a-SiO2/a-HfO2 interface with Nb–Nd oxide interlayer (cation ratio 75:25) / ML-r²SCAN (remark: a learned potential made the glass; this method failed a lab check; the HfO2 is largely crystalline) / threshold shift: -0.239 V
a-SiO2/a-HfO2 interface with Sc–B oxide interlayer (cation ratio 75:25) / ML-r²SCAN (remark: a learned potential made the glass; this method failed a lab check; the HfO2 is largely crystalline) / threshold shift: -0.127 V
a-SiO2/a-HfO2 interface with Gd–Nb oxide interlayer (cation ratio 75:25) / ML-r²SCAN (remark: a learned potential made the glass; this method failed a lab check; the HfO2 is largely crystalline) / threshold shift: -0.305 V
a-SiO2/a-HfO2 interface with Zr–La oxide interlayer (cation ratio 75:25) / ML-r²SCAN (remark: a learned potential made the glass; this method failed a lab check; the HfO2 is largely crystalline) / threshold shift: -0.257 V
a-SiO2/a-HfO2 interface with Lu–Mg oxide interlayer (cation ratio 50:50) / ML-r²SCAN (remark: a learned potential made the glass; this method failed a lab check; the HfO2 is largely crystalline) / threshold shift: -0.292 V
a-SiO2/a-HfO2 interface with Mo–Zr oxide interlayer (cation ratio 75:25) / ML-r²SCAN (remark: a learned potential made the glass; this method failed a lab check; the HfO2 is largely crystalline) / threshold shift: -0.212 V
a-SiO2/a-HfO2 interface with Mo–Gd oxide interlayer (cation ratio 75:25) / ML-r²SCAN (remark: a learned potential made the glass; this method failed a lab check; the HfO2 is largely crystalline) / threshold shift: -0.271 V
amorphous SiO2/HfO2 gate stack with AcO_x dipole layer / ML-r²SCAN (remark: a learned potential made the glass; this method failed a lab check; the HfO2 is largely crystalline) / threshold shift: -0.599 V
amorphous SiO2/HfO2 with an oxide layer of Te, at 10.9×10¹⁴ cations/cm² / ML-r²SCAN (remark: a learned potential made the glass; this method failed a lab check; the HfO2 is largely crystalline) / threshold shift: -0.913 V
a-SiO2/a-HfO2 interface with Eu–P oxide interlayer (cation ratio 75:25) / ML-r²SCAN (remark: a learned potential made the glass; this method failed a lab check; the HfO2 is largely crystalline) / threshold shift: -0.417 V
a-SiO2/a-HfO2 interface with Ga–V oxide interlayer (cation ratio 50:50) / ML-r²SCAN (remark: a learned potential made the glass; this method failed a lab check; the HfO2 is largely crystalline) / threshold shift: -0.018 V
a-SiO2/a-HfO2 interface with Th–Nb oxide interlayer (cation ratio 75:25) / ML-r²SCAN (remark: a learned potential made the glass; this method failed a lab check; the HfO2 is largely crystalline) / threshold shift: -0.289 V
a-SiO2/a-HfO2 interface with Nb–Sn oxide interlayer (cation ratio 50:50) / ML-r²SCAN (remark: a learned potential made the glass; this method failed a lab check; the HfO2 is largely crystalline) / threshold shift: -0.159 V
a-SiO2/a-HfO2 interface with Rb–Ge oxide interlayer (cation ratio 50:50) / ML-r²SCAN (remark: a learned potential made the glass; this method failed a lab check; the HfO2 is largely crystalline) / threshold shift: -1.126 V
a-SiO2/a-HfO2 interface with AlO_x interlayer (Al dose 10.9×10¹⁴ cm⁻²) / ML-r²SCAN (remark: a learned potential made the glass; this method failed a lab check; the HfO2 is largely crystalline) / threshold shift: 0.200 V
a-SiO2/a-HfO2 interface with Tc–Ti oxide interlayer (cation ratio 50:50) / ML-r²SCAN (remark: a learned potential made the glass; this method failed a lab check; the HfO2 is largely crystalline) / threshold shift: -0.215 V